These calculated values have been blurred a little, so none is exact.

With approximate DFT-r2SCAN, the solute-vacancy binding energy (positive if they attract) for Ag migration by the vacancy mechanism in Pt (Fm-3m, fcc, on Pt's site, paired with a vacancy of Pt) is -0.06 eV.
For reference, the approximate DFT-r2SCAN solute-vacancy binding energy (positive if they attract) for Ti-vacancy-assisted migration of Ti-site Ni in titanium (Ti) (P6₃/mmc, hcp) is 0.15 eV.
Our approximate DFT-r2SCAN estimate of the solute-vacancy binding energy (positive if they attract) for Ru-vacancy-assisted migration of Ru-site Zn in ruthenium (Ru) (P6₃/mmc, hcp) is about 0.34 eV.
With approximate DFT-r2SCAN, the solute-vacancy binding energy (positive if they attract) for W migration by the vacancy mechanism in Nb (Im-3m, bcc, on Nb's site, paired with a vacancy of Nb) is about 0.14 eV.
Entry for Nb-vacancy-assisted migration of Nb-site Mn in niobium (Nb) (Im3̄m, bcc): approximate DFT-r2SCAN solute-vacancy binding energy (positive if they attract) = 0.28 eV.
For Au-vacancy-assisted migration of Au-site Cu in gold (Au) (Fm3̄m, fcc), the solute-vacancy binding energy (positive if they attract) expected from approximate DFT-r2SCAN is about 0.1 eV.
As for Co migration by the vacancy mechanism in Ti (P63/mmc, hcp, on Ti's site, paired with a vacancy of Ti) (remark: The search reached its limit of time before it had tried every likely hop, so a lower path is likelier than usual), the solute-vacancy binding energy (positive if they attract) with approximate DFT-r2SCAN comes out at 0.25 eV.
For Ni-vacancy-assisted migration of Ni-site Zr in nickel (Ni) (Fm3̄m, fcc), the solute-vacancy binding energy (positive if they attract) expected from approximate DFT-r2SCAN is 0.52 eV.
Density functional theory with approximate DFT-r2SCAN puts the solute-vacancy binding energy (positive if they attract) for Ti-vacancy-assisted migration of Ti-site Mg in titanium (Ti) (P6₃/mmc, hcp) at 0.09 eV.
Using approximate DFT-r2SCAN, we find that the solute-vacancy binding energy (positive if they attract) for Rh-vacancy-assisted migration of Rh-site Cr in rhodium (Rh) (Fm3̄m, fcc) is about -0.13 eV.
The short answer is that the approximate DFT-r2SCAN solute-vacancy binding energy (positive if they attract) for Ta migration by the vacancy mechanism in W (Im-3m, bcc, on W's site, paired with a vacancy of W) is about 0.01 eV.
System: Sn migration by the vacancy mechanism in Au (Fm-3m, fcc, on Au's site, paired with a vacancy of Au); functional: approximate DFT-r2SCAN; solute-vacancy binding energy (positive if they attract): 0.3 eV.
For the solute-vacancy binding energy (positive if they attract) for Au-vacancy-assisted migration of Au-site Co in gold (Au) (Fm3̄m, fcc), the approximate DFT-r2SCAN value is 0.0 eV.
Applied to Mn migration by the vacancy mechanism in Ru (P63/mmc, hcp, on Ru's site, paired with a vacancy of Ru), approximate DFT-r2SCAN gives the solute-vacancy binding energy (positive if they attract) as about 0.12 eV.
Here the solute-vacancy binding energy (positive if they attract) for Zn migration by the vacancy mechanism in Ru (P63/mmc, hcp, on Ru's site, paired with a vacancy of Ru) is given by approximate DFT-r2SCAN as 0.32 eV.
Our approximate DFT-r2SCAN estimate of the solute-vacancy binding energy (positive if they attract) for Ni-vacancy-assisted migration of Ni-site Zr in nickel (Ni) (Fm3̄m, fcc) is 0.48 eV.
